Surrogate-model predictions

Fm-3m Pb(111) on Immm Na2PtO2(011); surrogate r2SCAN+rVV10 (remark: this method failed a lab check: work of separation); work of separation 0.57 J m-2
orthorhombic Pd3Te2(010) on tetragonal ZrS(001); surrogate r2SCAN+rVV10; work of separation 0.92 J m-2
hexagonal Cr2AlC(0001) on hexagonal perovskite Ba5Nb4O15(0001); surrogate r2SCAN+rVV10 (remark: this method failed a lab check: work of separation); work of separation 0.61 J m-2
hexagonal CdSe(0001)A on rhombohedral Sb2Te3(0001); surrogate r2SCAN+rVV10; work of separation 0.26 J m-2
hcp Lu(10-11) on orthorhombic CaSO4(001); surrogate r2SCAN+rVV10 (remark: this method failed a lab check: work of separation); work of separation 0.94 J m-2
hexagonal Ru(10-10) on rhombohedral RbTbS2(10-11); surrogate r2SCAN+rVV10 (remark: this method failed a lab check: work of separation); work of separation 1.38 J m-2
rhombohedral PdCoO2(01-12) on hexagonal MoTe2(0001); surrogate r2SCAN+rVV10 (remark: this method failed a lab check: work of separation); work of separation 0.69 J m-2
cubic Xe(110) on cubic SnTe(110); surrogate r2SCAN+rVV10; work of separation 0.2 J m-2
half-Heusler HoAuSn(110) on cubic TlBr(110); surrogate r2SCAN+rVV10; work of separation 1.03 J m-2
P4/mmm MnIr(101) on Fm-3m Co2FeGa(100); surrogate r2SCAN+rVV10; work of separation 4.35 J m-2
monoclinic TaSb2(10-1) on bcc Cr(100); surrogate r2SCAN+rVV10; work of separation 2.28 J m-2
rocksaline MgMoN2(10-10) on rhombohedral LiRhO2(0001); surrogate r2SCAN+rVV10; work of separation 1.29 J m-2